| compound | symmetry | system | functional | remark | result |
|---|---|---|---|---|---|
| BaCaPt | Cmmm | - | ML-r2SCAN | - | Drude plasma energy ħΩ_p 2.2 eV |
| Cr3Cd2YS8 | #166 | - | ML-r2SCAN and HSE06 | - | optical dielectric constant 6.8 |
| Zr3Ni4Ge2Ta2 | Immm | - | ML-r2SCAN | - | Drude plasma energy ħΩ_p 2.6 eV |
| Sr4As2O | #139 | (103) facet, from the bulk band edges | ML-r2SCAN | - | E_vac − E_VBM 2.0 eV |
| PtPd8Ni7Al8 | #6 | - | ML-r2SCAN | - | estimated band gap 0.0 eV |
| crystalline Mo3HfC4–amorphous Al2O3 interface, with 7 interfacial O atoms per nm² | - | - | ML-r2SCAN | a learned potential made the glass | unrelaxed interfacial separation energy per unit area 2.0 J m-2 |
| crystalline Ga3IrN4 on amorphous Al2O3 | - | - | ML-r2SCAN | a learned potential made the glass | unrelaxed interfacial separation energy per unit area 1.6 J m-2 |
| LaSbMoS4O2 | #38 | - | ML-r2SCANh | - | optical dielectric constant 7.8 |
| AlLa3Sn2 | P-3m1 | - | ML-r2SCAN | - | bulk modulus B0 53 GPa |
| Ge4Ta3Al4 | #38 | - | ML-r2SCAN | - | ΔHf -0.2 eV atom⁻¹ |
| Sr4AuFe | #12 | - | ML-r2SCAN | - | estimated band gap 0.0 eV |
| 3C-SiC(001) contacted by Zr3Ir | - | - | ML-r2SCAN with HSE06 band edges | this method failed a lab check | electron barrier height 0.3 eV |
| Nb5V5Ge6B2 | P1 | - | ML-r2SCAN | - | bulk modulus B0 187 GPa |
| HgMg2Se3 | #9 | Li substituting for Hg (Li_Hg), at the chemical potential limit most favorable to the defect | ML-r2SCAN+rVV10 with HSE06 band edges | further charges may be stable | defect formation energy at mid-gap 0.4 eV |
| amorphous ScSmO3 on 4H-SiC | - | - | ML-r2SCAN with hybrid band edges | a learned potential made the glass; this method failed a lab check; 4f levels left out | CBO (ScSmO3 minus 4H-SiC) 0.2 eV |
| Cd0.625Mg0.375Te/Cd0.6875Mg0.3125S0.1875Te0.8125 on InSb(110) | - | - | ML-HSE06 + spin-orbit coupling | this method failed a lab check | valence band offset of Cd0.625Mg0.375Te with respect to Cd0.6875Mg0.3125S0.1875Te0.8125 0.0 eV |
| Ir2TiAs | #225 | - | ML-r2SCAN | - | intrinsic resistivity at 300 K 101 μΩ-cm |
| Co(10-10)/SnO monolayer junction | - | - | ML-r2SCAN+rVV10 | - | unrelaxed separation energy per unit area 1.6 J m-2 |
| film of SrH2(011) [Pnma] on ZrO2(110) [Fm-3m] | - | - | ML-r2SCAN+rVV10 | this method failed a lab check | W_sep 1.5 J m-2 |
| Hg2Mg2Te3Se | #5 | - | ML-r2SCAN+rVV10 | - | ΔHf -0.6 eV atom⁻¹ |
| Al0.6875Ga0.3125P0.375Sb0.625/Cd0.9375Mg0.0625S0.9375Te0.0625 heterojunction, pseudomorphic on In0.5Al0.5P(001) | - | - | ML-HSE06 + spin-orbit coupling | this method failed a lab check | valence band offset of Al0.6875Ga0.3125P0.375Sb0.625 with respect to Cd0.9375Mg0.0625S0.9375Te0.0625 1.5 eV |
| KTa0.5Sb0.5O3/KTa0.5Nb0.5O3 heterojunction, pseudomorphic on Ba0.5Pb0.5Ti0.25Ge0.75O3(001) | - | - | an ML model of a dielectric-dependent hybrid + spin-orbit coupling | this method failed a lab check | conduction band offset of KTa0.5Nb0.5O3 with respect to KTa0.5Sb0.5O3 -1.6 eV |
| FeGe4S8 | #216 | - | ML-r2SCAN+rVV10 | - | bulk modulus B0 60 GPa |
| monolayer ZrSe2 on Au(111) | - | - | ML-r2SCAN+rVV10 | - | unrelaxed separation energy per unit area 0.7 J m-2 |
| amorphous Ge15Sb80Se5 | - | - | ML-r2SCAN+rVV10 | a learned potential made the glass | Young's modulus 33 GPa |
| C15H17FN2O2 | #2 | (-112) facet, from the bulk band edges | ML-r2SCAN+rVV10 | - | E_vac − E_VBM 5.6 eV |
| Zn2Al2Se5 in bilayer form | - | - | ML-r2SCAN+rVV10 | this method failed a lab check | work of separation W_sep 0.30 J m-2 |
| Zr5K4O12 | #164 | vacancy on the K sublattice (V_K) | ML-r2SCAN with HSE06 band edges | further charges may be stable | (0/1−) defect level above the top of the valence band 0.8 eV |
| InAuSe2 | #9 | Mg substituting for In (Mg_In) | ML-r2SCAN with HSE06 band edges | further charges may be stable | (0/1−) defect level above the top of the valence band 0.1 eV |
| Li7SbS2 | #44 | (110) facet | ML-r2SCAN+rVV10 | - | surface energy per unit area 0.5 J m-2 |
| amorphous Mo-B-W (43 at.% B and 12 at.% W, balance Mo) | - | - | ML-r2SCAN | a learned potential made the glass | volumetric mass density 9.9 g/cm^3 |
| Pd6Mn3Si | #12 | (001) facet | ML-BEEF-vdW, on RPBE's structures | - | O adsorption energy (BEEF-vdW) 0.1 eV |